Crystal, Space group, Method, Result
Nb2CrMn, P4/mmm, ML-r2SCAN meta-GGA, ħω_p 5.64 eV
YAu6Zn6, P6/mmm, ML-r2SCAN meta-GGA, ħω_p 5.00 eV
Sn4AsSe6, Cc, ML-r²SCAN+rVV10, ħω_p 1.38 eV
RuPd2GaTe2, P63/mmc, ML-r2SCAN meta-GGA, ħω_p (r²SCAN) 3.76 eV
YbNi2Sn, R-3m, ML-r2SCAN meta-GGA, ħω_p 4.03 eV
Co7Ge, I4/mmm, ML-r2SCAN meta-GGA, ħω_p 5.05 eV
Ba6GaAg12Sn12Pt6, P-1, ML-r2SCAN meta-GGA, ħω_p 3.43 eV
SrMg3In9, P63cm, ML-r2SCAN meta-GGA, ħω_p 4.96 eV
Y8RhAg2, C2/m, ML-r2SCAN meta-GGA, ħω_p 1.82 eV
Sr5MgAl2Zn12, P21, ML-r2SCAN meta-GGA, ħω_p 2.98 eV
Hf2IrFe, Fm-3m, ML-r2SCAN meta-GGA, ħω_p 4.38 eV
Ba5Mg2, I4/m, ML-r²SCAN+rVV10, ħω_p 1.60 eV
Ta3Nb6Pt, P21/m, ML-r2SCAN meta-GGA, ħω_p 3.65 eV
TaNb3Te2O6, R3m, "ML-r²SCAN+rVV10, from the Fermi surface", average plasma frequency ω_p 2.40 eV
MgZr2Ti2Fe9CuIr9, P4/mmm, ML-r2SCAN meta-GGA, ħω_p 3.08 eV
Mg2In3Fe8Si9, I-42m, ML-r2SCAN meta-GGA, ħω_p 1.35 eV
Ta6B3SbRu63W6, Cmcm, ML-r2SCAN meta-GGA, ħω_p 3.34 eV
Zr2Sc3Al4Ga3NiAg2, P1, ML-r2SCAN meta-GGA, ħω_p 2.54 eV
W2RhPt, P4/mmm, ML-r2SCAN meta-GGA, ħω_p 6.39 eV
Pd5CoAl6, R3, "ML-r²SCAN, from the Fermi surface", average plasma frequency ω_p 4.51 eV
La2Zn17Co6Au9, I-4m2, ML-r2SCAN meta-GGA, ħω_p 2.69 eV
LaMnGe2, P21/m, ML-r2SCAN meta-GGA, ħω_p 2.19 eV
TiTlPb, Fddd, ML-r2SCAN meta-GGA, ħω_p 2.95 eV
Tc2Zr5Ga4, C2/m, ML-r2SCAN meta-GGA, ħω_p 2.49 eV
Li6Al2Si, P-3m1, ML-r2SCAN meta-GGA, ħω_p (r²SCAN) 4.23 eV
Mn5Ru, Cmmm, ML-r2SCAN meta-GGA, ħω_p 3.42 eV
BaSrPdAu, Amm2, ML-r2SCAN meta-GGA, ħω_p 3.66 eV
Ca3Ru2Ge7, C2/m, ML-r2SCAN meta-GGA, ħω_p 2.83 eV
Sr2Eu(AsO4)2, R-3m, ML-r2SCAN meta-GGA, ħω_p 0.51 eV
CeZrTi3In2Ga, C2/m, ML-r2SCAN meta-GGA, ħω_p 1.62 eV
Sc4GeTe3, Pbam, ML-r2SCAN meta-GGA, ħω_p 2.94 eV
LaPt4Sn12, Im-3, ML-r2SCAN meta-GGA, ħω_p 3.18 eV